{"compound": "GaPb2BaO4F(100) slab", "space_group": "No. 140", "system": "from the bulk band edges", "method": "ML-r²SCAN", "ionization energy [eV]": 5.6}
{"compound": "Ag2BeGeS4", "space_group": "Pmn21", "system": "(110) surface, from the bulk band edges", "method": "ML-r²SCAN", "ionization energy [eV]": 5.7}
{"compound": "SrS2(100) slab", "space_group": "No. 140", "system": "from the bulk band edges", "method": "ML-r²SCAN", "ionization energy [eV]": 4.2}
{"compound": "NiF2", "space_group": "P42/mnm", "system": "(101) surface, from the bulk band edges", "method": "ML-HSE06", "ionization energy [eV]": 8.9}
{"compound": "CaTa3Al3Pb3S17", "space_group": "P1", "system": "(10-1) surface, from the bulk band edges", "method": "ML-r²SCAN", "ionization energy [eV]": 5.7}
{"compound": "Ga8H10RaBr2O7(100) slab", "space_group": "No. 15", "system": "from the bulk band edges", "method": "ML-HSE06", "ionization energy [eV]": 7.1}
{"compound": "SnSrAs2(101) slab", "space_group": "No. 122", "system": "from the bulk band edges", "method": "ML-HSE06", "ionization energy [eV]": 3.5}
{"compound": "NbYO4(11-1) slab", "space_group": "No. 13", "system": "from the bulk band edges", "method": "ML-HSE06", "ionization energy [eV]": 8.1}
{"compound": "SrB2O4(110) slab", "space_group": "No. 66", "system": "from the bulk band edges", "method": "ML-HSE06", "ionization energy [eV]": 7.3}
{"compound": "La4As2O3S6(110) slab", "space_group": "No. 45", "system": "from the bulk band edges", "method": "ML-r²SCAN", "ionization energy [eV]": 5.9}
{"compound": "Li2Rb3I5(210) slab", "space_group": "No. 62", "system": "from the bulk band edges", "method": "ML-HSE06", "ionization energy [eV]": 6.2}
{"compound": "ScYTeO6(0001) slab", "space_group": "No. 163", "system": "from the bulk band edges", "method": "ML-HSE06", "ionization energy [eV]": 8.1}
{"compound": "VPbO3F(101) slab", "space_group": "No. 62", "system": "from the bulk band edges", "method": "ML-HSE06", "ionization energy [eV]": 7.6}
{"compound": "C12H12Br6N6Re(100) slab", "space_group": "No. 2", "system": "from the bulk band edges", "method": "ML-HSE06", "ionization energy [eV]": 6.3}
{"compound": "hexagonal perovskite Ru2LaBa3O9(10-10) slab", "system": "from the bulk band edges", "method": "ML-HSE06", "ionization energy [eV]": 2.8}
{"compound": "PrTiSbO6", "space_group": "P312", "system": "(2-1-12) surface, from the bulk band edges", "method": "ML-r²SCAN", "remark": "4f levels left out", "ionization energy [eV]": 7.5}
{"compound": "Pt2SiS2(211) slab", "space_group": "No. 60", "system": "from the bulk band edges", "method": "ML-HSE06", "ionization energy [eV]": 5.9}
{"compound": "W3MgS4(010) slab", "space_group": "No. 2", "system": "from the bulk band edges", "method": "ML-HSE06", "ionization energy [eV]": 4.9}
{"compound": "Cd7BeMg32S40(0001) slab", "space_group": "No. 165", "system": "from the bulk band edges", "method": "ML-r2SCAN+rVV10", "ionization energy [eV]": 6.0}
{"compound": "NiCaO2(001) slab", "space_group": "No. 141", "system": "from the bulk band edges", "method": "ML-HSE06", "ionization energy [eV]": 4.9}
{"compound": "Ca2NiHfO6", "space_group": "P21/c", "system": "(100) surface, from the bulk band edges", "method": "ML-HSE06", "ionization energy [eV]": 7.5}
{"compound": "cubic antiperovskite Li3OCl(210) slab", "system": "from the bulk band edges", "method": "ML-HSE06", "ionization energy [eV]": 6.4}
{"compound": "Gd3CrO6", "space_group": "P-1", "system": "(1-10) surface, from the bulk band edges", "method": "ML-HSE06", "ionization energy [eV]": 5.9}
{"compound": "Ga3AlPr14S7O20(10-14) slab", "space_group": "No. 148", "system": "from the bulk band edges", "method": "ML-r²SCAN", "remark": "4f levels left out", "ionization energy [eV]": 4.8}